Estimates from a network trained on simulations for real and hypothetical materials (not first-principles results):

With ML-DFT-HSE06, we obtain for HfCrGa2 (space group Pnma) an estimated band gap of 0.00 eV.

Calculations on monoclinic AuLiCaP (space group P2/c, monoclinic) with ML-DFT-HSE06 yield an estimated band gap of 0.07 eV.

Calculations on monoclinic HgSb4S8 (space group C2/c, monoclinic) with ML-DFT-HSE06 yield an estimated band gap of 1.76 eV.

Calculations on monoclinic CrLiRbO4 (space group Cc, monoclinic) with ML-DFT-HSE06 yield an estimated band gap of 4.50 eV.

Calculations on orthorhombic BiAuKRb (space group Pmc21, orthorhombic) with ML-DFT-HSE06 yield an estimated band gap of 1.24 eV.

With ML-HSEsol, we obtain for monoclinic Ga16ZnSr7Te16Se16 (space group C2, monoclinic) an estimated band gap of 2.17 eV.

Calculations on triclinic InAl7Si16O48 (space group P1, triclinic) with ML-DFT-HSE06 yield an estimated band gap of 5.29 eV.

Calculations on tetragonal Pr2W3O12 (space group I-4, tetragonal) with ML-DFT-HSE06 (remark: 4f levels left out) yield an estimated band gap of 5.67 eV.

With ML-DFT-HSE06, we obtain for LiGdP2S6 (space group Pmm2) an estimated band gap of 3.48 eV.

Calculations on rhombohedral Au2PbPo4 (space group R-3m, rhombohedral) with ML-DFT-HSE06 yield an estimated band gap of 0.00 eV.

Calculations on rhombohedral Cs2PbSe2O6 (space group R-3m, rhombohedral) with ML-G0W0 with spin-orbit coupling yield an estimated band gap of 5.26 eV.

With ML-DFT-HSE06, we obtain for tetragonal Nb2CaCs2O7 (space group I4/mmm, tetragonal) an estimated band gap of 2.95 eV.